Estimates, from a fitted model

compound | ML-estimated elastic modulus [gigapascals]
K2Na0.25Ag0.75GaP2 = 38
Ti0.48W0.52C = 518
Cs3Y2S11 = 33
Hf0.1Zr0.9 = 100
LiHfNb4Ni4 = 150
Hf0.92V0.08B2 = 524
Ti0.54Nb0.0076Ta0.3724V0.08C = 502
Pd2V5 = 190
cubic TeTiY [Im-3m] = 100
TmRhB4 = 340
Ti2NaTe = 77
Hf3Nb2N4 = 370
SrPN3 = 140
Fe0.89Ni0.11 = 180
Ga4Fe6O15 = 210
NbGe0.0964C0.8676 = 400
Ti4ZrSi4N = 290
Hf0.95Nb0.05C0.94 = 440
LaW2 = 120
Cs3H6Fe = 20
cubic SnCu7 [Fm-3m] = 130
NbHfV = 90
Ti3Al0.88Rh0.22C1.8 = 300
V3YCAs = 220